Output of a DFT surrogate for possibly hypothetical materials (not calculations):

compound & space group & system & method & remark & result \\
\hline
silver orthoborate & R-3c, No. 167 & As replacing B (As_B) & ML-r2SCAN with HSE06 band edges & further charges may be stable & (-/0) charge transition level above the VBM 1.94 eV \\
AgPd2S4 & Fd-3m, No. 227 & neutral Ag vacancy (V_Ag), Ag-rich & ML-r²SCAN & - & formation energy 1.14 eV \\